Surrogate-model predictions

Crystal & Space group & Case & Functional & Remark & Result \\
\hline
hexagonal lanthanum(III) oxide & - & germanium–selenium defect pair (GeLa–SeO) & surrogate HSE06 hybrid DFT & shallow levels aren't counted & transition level ε(7+/5+) measured from the VBM 0.47 eV \\
zinc-blende GaAs & F-43m & Re on Ga's site next to a vacancy of As & ML-predicted HSE06 hybrid DFT & shallow levels aren't counted & transition level ε(2+/+) measured from the VBM 0.09 eV \\